Estimates, from a fitted model

Columns: ML-estimated forbidden gap [eV]; ML-estimated atomic volume Ω [Å³]; ML-estimated bulk modulus [GPa]
Cu3VS2Te2: 0.87 22 40.7
Dy₂ZnMoO₇: 2.99 12.4 138
Tl₀.₉₅Li₀.₀₅InTe₂: 0.77 32 20.2
Sn₂SbS₁.₆₆Se₀.₃₄I₃: 1.56 33 20.4
Mn2S3O8: 4.59 13.7 40.6
Cd₀.₉₇Cu₀.₀₃O: 2.42 13.0 146
RbZrAgTe3: 0.54 32 26.6
Ca₈P₂SeS₁₂: 3.09 23 51
Al₂.₀₉₇Ga₀.₃Mn₀.₅₈₈O₄: 5.25 10.5 186
Tb₁.₂Gd₀.₈S₃: 2.18 22 82
LaAu₃O₆: 1.96 14.1 129
NaPrO₂: 4.55 15.3 85
In₀.₈₇Ga₀.₁As₀.₉P₀.₁₃: 0.63 27 61
Rb₃LaF₆: 9.21 22 29.8
Cd2.67La0.12Sn0.88Bi2.33S8: 1.41 24 46.9
HgBAlTe₄ (No. 82): 1.43 28 37.4
Ba2VB1.4O0.6Cu1.5S2: 0.96 18.6 76
ordered Al₀.₃₇₅In₀.₂₅Ga₀.₃₇₅As: 1.64 24 71
P63/m Nd3WO6F3: 3.86 13.4 127
Cs2CeRe2Te5S2: 0.68 34 19.3
Hf₀.₇Pd₀.₃S₂: 1.27 21 40.4
DyRhSe3: 0.70 21 93
NaYSe₂: 3.23 25 40.9
Ba₁.₆Sr₂.₄B₁₁Se₂₀F: 2.63 23 27.3
KLuTe₂O₆: 3.82 17.0 36.9
InCaPO: 2.21 19.9 76
C2/m Al0.06In1.94O3: 3.38 12.7 177
Rb₂SrSnSe₄: 2.47 32 19.5
Ge₀.₈Sn₀.₂S: 1.45 22 36.1
NaCa₂Nb₃O₁₀: 3.66 12.8 115
Lu₃NbS₇: 1.58 20 75
rubidium hexabromoplatinate (Rb₂PtBr₆): 1.81 32 13.9